The (10-10) surface of LiScTe2 [P-3m1] was studied in ML-DFT (r2SCAN), where its surface energy γ equals 0.5 J m-2.
A dilute Nb dopant in Hf (hafnium metal) [P6_3/mmc] was studied in ML-DFT (r2SCAN), where its solution energy relative to the elemental solute equals 0.6 eV.
Li1 Mo6 S8 Y1 [P-1] was studied in ML-r²SCAN+rVV10 (remark: without LO-TO splitting), where its highest-frequency Γ mode without LO–TO splitting equals 443 cm^-1.
BeAs2 [P21/c] was studied in ML-r²SCAN and r²SCAN+rVV10, where its static dielectric constant equals 10.
SrMgIBrF2 [P-1] was studied in ML-DFT (r2SCAN), where its r2SCAN high-frequency relative permittivity equals 3.0.
the PdBi2–1L-PtS2 interface was studied in ML-r²SCAN+rVV10, where its unrelaxed work of separation W_sep equals 0.4 J m-2.
Within ML-HSE06 + spin-orbit coupling, an In0.5625Ga0.4375P/Si0.9375Sn0.0625 heterostructure, strained to GaAs (110) (remark: this method failed a lab check) is found to have a band offset VBM(In0.5625Ga0.4375P) − VBM(Si0.9375Sn0.0625) of -0.4 eV.
a Ca electrode on SiO2 was studied in ML-DFT (r2SCAN) (remark: a learned potential made the glass; this method failed a lab check), where its effective metal work function equals 3.0 eV.
glassy (ZrO2)0.485(La2O3)0.235(Bi2O3)0.144(Nb2O5)0.136 was studied in ML-r²SCAN+rVV10 (remark: a learned potential made the glass), where its mass density ρm equals 6.2 g cm⁻³.
Au1 Mg8 [P-62m] was studied in ML-DFT (r2SCAN), where its predicted electronic band gap equals 0.0 eV.
Within ML-DFT (r2SCAN), In and Pb on each other's sites in Y2In2Pb [P42/mnm] (charge: 0) is found to have a swap energy ΔE_swap for two nearby atoms of 0.3 eV.
Within ML-r²SCAN on a learned potential's paths, vacancy-mediated O self-diffusion in O5 Ta4 [I4/m] (path: the easiest) is found to have a migration barrier of 2.6 eV.
Within ML-DFT (r2SCAN), B10 Mo2 P14 Ru2 Sc1 [I4mm] is found to have a predicted electronic band gap of 0.0 eV.
Within ML-DFT (r2SCAN), glassy Si0.49Mg0.32Ti0.19O1.18N0.33 (remark: a learned potential made the glass) is found to have a predicted Eg including tail states of 2.3 eV.
Within ML-hybrid DFT (HSE06), the Sn_In defect in Cs2 In2 Se1 Te3 [C2] (remark: further charges may be stable) is found to have an acceptor level (0/-) above Ev of 1.7 eV.
Within ML-DFT (r2SCAN), Cu3 In2 Pd1 [P-3m1] is found to have an unscreened plasma frequency of 7.6 eV.